Machine-learning estimates, not calculations

Br on O's site next to interstitial Ga in beta-Ga2O3 [C2/m] was studied in ML-estimated DFT-HSE06 (remark: shallow levels aren't counted), where its transition level above valence band (+4/+2) equals 3.25 eV.
The complex formed by a P-for-O substitution and a La-for-Ga substitution in IGZO [P2/m] (ordered arrangement of the alloy atoms) was studied in ML-predicted DFT-HSE06 (remark: shallow levels aren't counted), where its transition level above valence band (+5/+3) equals 1.12 eV.